crystal & symmetry & functional & hole mass (along c) [m_e] \\
\hline
NaCaNb2O6F & Imma & ML-DFT (r2SCAN) & 5 \\
Sr4NbVSb2O12 & Cmc21 & ML-DFT (r2SCAN) & 2.7 \\
Zn4As2O9 & Pbam & ML-DFT (r2SCAN) & 3 \\
Sr2CaC3O9 & P2/m & ML-r²SCAN+U & 6 \\
potassium yttrium double tungstate & Pbcn & ML-DFT (r2SCAN) & 5 \\
TiZnBPS4O3 & P-1 & ML-DFT (r2SCAN) & 2.1 \\
Ca2MgReHN4 & P-1 & ML-DFT (r2SCAN) & 3 \\
CuGaSeS & I212121 & ML-DFT (r2SCAN) & 0.7 \\
C14H10Ag2O2 & P21/c & ML-r²SCAN+rVV10 & 1.8 \\
Al2CuNiIrCl6F6 & R-3 & ML-r²SCAN+U & 15 \\
Sr5TeSe4 & R-3m & ML-r²SCAN+rVV10 & 2.0 \\
Cs3Bi2F9 & P-3m1 & ML-r²SCAN+rVV10 & 1.1 \\
C8H2O3I2 & C2/c & ML-r²SCAN+rVV10 & 1.6 \\
InGa3Ag20Te16 & Pmmn & ML-r²SCAN+rVV10 & 1.0 \\
Ce2AlMo3F18 & Pm & ML-r²SCAN+U & 43 \\
V3Co2P9O31 & P-1 & ML-r²SCAN+U & 14 \\